Surrogate-model predictions

crystal; functional; remark; interfacial work of separation [J m-2]
cubic Pb (100) deposited on hexagonal Mg (10-10); estimated r²SCAN+rVV10; -; 1.08
rhombohedral Ba3Nb2O8 (0001) deposited on orthorhombic LaInO3 (110); estimated r²SCAN+rVV10; -; 1.26
P6/mmm ThNi2(0001) on P63mc CdS(0001)A; estimated r²SCAN+rVV10; this method failed a lab check: work of separation; 2.12
Ti (0001) bonded to HfO2 (210) (polar orthorhombic hafnia structure); estimated r²SCAN+rVV10; this method failed a lab check: a work of adhesion's change between two substrates; 2.51
tetragonal ZrSiSe (001) deposited on tetragonal Y2BiO2 (101); estimated r²SCAN+rVV10; -; 0.84
monoclinic BaO2H2 (001) deposited on rhombohedral BiI3 (0001); estimated r²SCAN+rVV10; -; 0.26
CuZn (110) bonded to LaInO3 (001) (orthorhombic perovskite structure); estimated r²SCAN+rVV10; this method failed a lab check: a work of adhesion's change between two substrates; 1.38
orthorhombic CuSe2 (101) deposited on tetragonal V8N (110); estimated r²SCAN+rVV10; -; 4.29
cubic TiC (100) deposited on monoclinic HgCdO2 (11-1); estimated r²SCAN+rVV10; this method failed a lab check: work of separation; 1.21
cubic CdSe (100) deposited on cubic Na3OCl (100); estimated r²SCAN+rVV10; -; 1.09
Pnma NiGe(011) on P63/mmc WSe2(0001); estimated r²SCAN+rVV10; this method failed a lab check: work of separation; 0.43
hexagonal Ru (10-11) deposited on hexagonal Os (10-10); estimated r²SCAN+rVV10; -; 6.28
tetragonal Pb2ZrTiO6 (100) [perovskite (110)] deposited on cubic Ge (100); estimated r²SCAN+rVV10; -; 1.17
P4/mbm Nb3Si2(110) on Fm-3m Ag(100); estimated r²SCAN+rVV10; -; 2.69
hexagonal Hf2S (10-12) deposited on cubic V (100); estimated r²SCAN+rVV10; -; 3.63
P63/mmc AlTi4N3(0001) on Pnma BaSi2O5(100); estimated r²SCAN+rVV10; this method failed a lab check: work of separation; 0.34
hexagonal CaIn2P2 (0001) deposited on cubic ZnSe (111)B; estimated r²SCAN+rVV10; -; 1.08
monoclinic Y2Si2O7 (110) deposited on tetragonal LaOF (100); estimated r²SCAN+rVV10; -; 1.53
Cu3Au (111) bonded to LaGaO3 (100) (orthorhombic perovskite structure); estimated r²SCAN+rVV10; this method failed a lab check: a work of adhesion's change between two substrates; 1.13
cubic LaMg2 (110) deposited on orthorhombic Zn2SnO4 (010) [spinel (110)]; estimated r²SCAN+rVV10; this method failed a lab check: work of separation; 4.5
CoAl(110) on Nb2C(01−12) (anti-CdI2 structure); estimated r²SCAN+rVV10; this method has passed no lab check, and failed one on pairs that react; 3.33
K (110) bonded to NbC (001) (rock salt structure); estimated r²SCAN+rVV10; this method has passed no lab check, and failed one on pairs that react; 0.74
cubic HfW2 (110) deposited on hexagonal Y5Ge3 (10-10); estimated r²SCAN+rVV10; -; 3.59
cubic CoSi (100) deposited on tetragonal V8N (100); estimated r²SCAN+rVV10; -; 4.92